Machine-learning estimates for possibly hypothetical materials (not simulated directly):

When a neutral W vacancy defect (v(W)) in B2CuW2 (#127) (in the tungsten-rich limit) is calculated with ML-DFT (r2SCAN), the formation energy before relaxation is 2.30 eV. When a neutral C vacancy in Co3C (R-3c) (C-rich) is calculated with ML-DFT (r2SCAN), the formation energy before relaxation is 0.63 eV. When a neutral hydrogen vacancy defect (Vac<sub>H</sub>) in NaIn(HPO<sub>3</sub>)<sub>2</sub> (#36) (H-rich) is calculated with ML-r2SCAN+U, the formation energy before relaxation is 2.37 eV. We ran ML-r2SCAN+rVV10 on a neutral vanadium vacancy defect (Va<sub>V</sub>) in VTe (#194) (V-rich) and found that its formation energy before relaxation is 1.11 eV. We ran ML-r2SCAN+rVV10 on a neutral barium vacancy defect (Vac<sub>Ba</sub>) in Ba<sub>9</sub>Sb<sub>16</sub>Pb<sub>3</sub>O<sub>4</sub> (#5) (Ba-rich) and found that its formation energy before relaxation is 5.4 eV. We ran ML-DFT (r2SCAN) on a neutral niobium vacancy defect (Vac<sub>Nb</sub>) in NbCoB<sub>3</sub> (#63) (Nb-rich) and found that its formation energy before relaxation is 3.22 eV. We ran ML-DFT (r2SCAN) on a neutral magnesium vacancy defect (Vac<sub>Mg</sub>) in BaMgSi (#62) (Mg-rich) and found that its formation energy before relaxation is 1.99 eV. When a neutral Cu vacancy in Li2Y5Cu9 (P4/nmm) (Cu-rich) is calculated with ML-DFT (r2SCAN), the formation energy before relaxation is 0.73 eV. We ran ML-DFT (r2SCAN) on a neutral phosphorus vacancy defect (Vac<sub>P</sub>) in In<sub>6</sub>SbPS<sub>8</sub> (#143) (P-rich) and found that its formation energy before relaxation is 3.23 eV. When a neutral As vacancy in HfGe2As (Cmmm) (As-rich) is calculated with ML-DFT (r2SCAN), the formation energy before relaxation is 1.89 eV. We ran ML-DFT (r2SCAN) on a neutral Ba vacancy in Ba2Co12P7 (P-6) (Ba-rich) and found that its formation energy before relaxation is 2.49 eV. We ran ML-DFT (r2SCAN) on a neutral Fr vacancy in Fr2BeCl4 (Pnma) (Fr-rich) and found that its formation energy before relaxation is 5.9 eV. When a neutral oxygen vacancy defect (Vac<sub>O</sub>) in HfZr<sub>3</sub>Zn<sub>8</sub>O<sub>16</sub> (#14) (O-rich) is calculated with ML-DFT (r2SCAN), the formation energy before relaxation is 5.4 eV. When a neutral W vacancy in WSe2S (I-43m) (W-rich) is calculated with ML-r2SCAN+rVV10, the formation energy before relaxation is 6.3 eV. We ran ML-DFT (r2SCAN) on a neutral vanadium vacancy defect (Va<sub>V</sub>) in YVO<sub>4</sub> (#88) (V-rich) and found that its formation energy before relaxation is 17.0 eV. We ran ML-r2SCAN+rVV10 on a neutral Te vacancy in Cd2TeSe (I-42d) (Te-rich) and found that its formation energy before relaxation is 3.74 eV. We ran ML-DFT (r2SCAN) on a neutral niobium vacancy defect (Vac<sub>Nb</sub>) in Zr<sub>4</sub>NbAl<sub>3</sub> (#140) (Nb-rich) and found that its formation energy before relaxation is 2.76 eV. We ran ML-DFT (r2SCAN) on a neutral P vacancy in Ca4P6N12S (I-43m) (P-rich) and found that its formation energy before relaxation is 13.7 eV. When a neutral boron vacancy defect (Vac<sub>B</sub>) in HfFe<sub>4</sub>B<sub>2</sub> (#136) (B-rich) is calculated with ML-DFT (r2SCAN), the formation energy before relaxation is 2.35 eV. When a neutral rhodium vacancy defect (Vac<sub>Rh</sub>) in YRh<sub>2</sub>Si<sub>2</sub> (#70) (Rh-rich) is calculated with ML-DFT (r2SCAN), the formation energy before relaxation is 3.00 eV. We ran ML-DFT (r2SCAN) on a neutral sulfur vacancy defect (Vac<sub>S</sub>) in La<sub>3</sub>PtS<sub>2</sub> (#3) (S-rich) and found that its formation energy before relaxation is 5.12 eV. When a neutral nickel vacancy defect (Vac<sub>Ni</sub>) in CaCu5-type ThNi<sub>5</sub> (Ni-rich) is calculated with ML-DFT (r2SCAN), the formation energy before relaxation is 1.32 eV. When a neutral yttrium vacancy defect (Vac<sub>Y</sub>) in Y<sub>3</sub>InB (#221) (Y-rich) is calculated with ML-DFT (r2SCAN), the formation energy before relaxation is 3.75 eV. When a neutral boron vacancy defect (Vac<sub>B</sub>) in Ta<sub>4</sub>BSe<sub>5</sub> (#12) (B-rich) is calculated with ML-r2SCAN+rVV10, the formation energy before relaxation is 2.95 eV.